# Properties predicted by machine learning

With ML-HSE06+SOC, we obtain for the junction between GaAsSb (Sb content 87.5%) and GaAsSb (Sb content 43.75%) grown on GaAs(001) (remark: this method failed a lab check) a hole barrier from the first layer into the second of 0.45 eV.
Calculations on the junction between GaAsSb (Sb content 50%) and In0.5Al0.5As0.25P0.75 grown on AlAs(001) with ML-HSE06+SOC (remark: this method failed a lab check) yield a hole barrier from the first layer into the second of 1.20 eV.